Surrogate-model predictions

surrogate r2SCAN+rVV10 predicts that a GdScO3 (100)/AlGaN2 (100) [wurtzite (11-20)] junction has an ideal work of separation of 2.3 J m⁻².

surrogate r2SCAN+rVV10 predicts that a CaZnF4 (001)/Bi2Te3 (0001) junction has an ideal work of separation of 0.3 J m⁻².